1. Ir in contact with O-terminated diamond (110): ML-r2SCAN with HSE06 band edges (remark: this method failed a lab check) n-SBH 3.23 eV
2. La3S4 on InAlP2(001): ML-r2SCAN with HSE06 band edges (remark: this method failed a lab check) n-SBH 0.87 eV
3. TaIr in contact with Ge (001): ML-r2SCAN with HSE06 band edges (remark: this method failed a lab check) n-SBH 0.53 eV
4. Pt7Cu on 3C-SiC(001): ML-r2SCAN with HSE06 band edges (remark: this method failed a lab check) n-SBH 0.73 eV
5. Zr2Pd in contact with α-Ga2O3 (0001): ML-r2SCAN with HSE06 band edges (remark: this method failed a lab check) n-SBH 0.00 eV
6. ScRh in contact with O-terminated diamond (001): ML-r2SCAN with HSE06 band edges (remark: this method failed a lab check) n-SBH 3.98 eV
7. ZrNi in contact with BAs (110): ML-r2SCAN with HSE06 band edges (remark: this method failed a lab check) n-SBH 1.37 eV
8. FeSn in contact with GaN (000-1): ML-r2SCAN with HSE06 band edges (remark: this method failed a lab check) n-SBH 1.11 eV
9. InBi in contact with CdZnTe2 (110): ML-r2SCAN with HSE06 band edges (remark: this method failed a lab check) n-SBH 0.72 eV
10. PtBi in contact with AlGaN2 (0001): ML-r2SCAN with HSE06 band edges (remark: this method failed a lab check) n-SBH 1.63 eV
11. Pt on ZnO(0001): ML-r2SCAN with HSE06 band edges (remark: this method failed a lab check) n-SBH 1.07 eV
12. ZrW2 on CdTe(001): ML-r2SCAN with HSE06 band edges (remark: this method failed a lab check) n-SBH 0.44 eV